Sc4SN2O (space group Pc, no. 7) by ML-r²SCAN → phonon-limited resistivity at 300 K 31.8 μΩ cm
CaIr3Ga3 (space group R3m, no. 160) by ML-r²SCAN → phonon-limited resistivity at 300 K 37.9 μΩ cm
Mg3Cd (space group I4/mmm, no. 139) by ML-r²SCAN → phonon-limited resistivity at 300 K 5.6 μΩ cm
TiVC (space group P4/nmm, no. 129) by ML-r²SCAN → phonon-limited resistivity at 300 K 18.6 μΩ cm
MgGa21Ni31Ge9 (space group Cm, no. 8) by ML-r²SCAN → phonon-limited resistivity at 300 K 24.9 μΩ cm
SrScS2 (space group R-3m, no. 166) by ML-r²SCAN → phonon-limited resistivity at 300 K 30.3 μΩ cm
HfGa3 (space group I4/mmm) by ML-r²SCAN → phonon-limited resistivity at 300 K 11.7 μΩ cm
CaMoFe4 (space group Pbam) by ML-GGA-PBEsol → phonon-limited resistivity at 300 K 64 μΩ cm
BaAu2Si2 (space group I4/mmm, no. 139) by ML-PBEsol + SOC → phonon-limited resistivity at 300 K 22.2 μΩ cm
diiron arsenide (space group I4/mmm, no. 139) by ML-PBEsol + SOC → phonon-limited resistivity at 300 K 38.9 μΩ cm
Al4Fe3Pt2Rh6 (space group I4/mmm, no. 139) by ML-GGA-PBEsol → phonon-limited resistivity at 300 K 12.9 μΩ cm
Co3IrTe2 (space group P6_3/mmc, no. 194) by ML-r²SCAN → phonon-limited resistivity at 300 K 58 μΩ cm
Nb3Hf (space group Fm-3m, no. 225) by ML-r²SCAN → phonon-limited resistivity at 300 K 27.1 μΩ cm
C5Ir (space group P4/mmm) by ML-GGA-PBEsol → phonon-limited resistivity at 300 K 9.0 μΩ cm
MgMnAu2 (space group Pmma, no. 51) by ML-r²SCAN → phonon-limited resistivity at 300 K 12.3 μΩ cm
TaPt6Ga (space group P4/mmm) by ML-r²SCAN → phonon-limited resistivity at 300 K 29.3 μΩ cm
TiMoCN (space group Pmm2, no. 25) by ML-r²SCAN → phonon-limited resistivity at 300 K 28.7 μΩ cm
TaNiCu2 (space group Pmm2, no. 25) by ML-r²SCAN → phonon-limited resistivity at 300 K 20.4 μΩ cm
Pd6AlSe2 (space group I4mm, no. 107) by ML-r²SCAN → phonon-limited resistivity at 300 K 79 μΩ cm
HfMn3 (space group P3m1, no. 156) by ML-r²SCAN → phonon-limited resistivity at 300 K 161 μΩ cm
Sc4ZrN5 (space group Immm, no. 71) by ML-r²SCAN → phonon-limited resistivity at 300 K 16.0 μΩ cm
Si3HfO (space group Pm-3m, no. 221) by ML-r²SCAN → phonon-limited resistivity at 300 K 29.3 μΩ cm
rhodium ditelluride (space group P-3m1, no. 164) by ML-PBEsol + SOC → phonon-limited resistivity at 300 K 31.4 μΩ cm
Hf2TiNi2 (space group P4/mbm, no. 127) by ML-r²SCAN → phonon-limited resistivity at 300 K 85 μΩ cm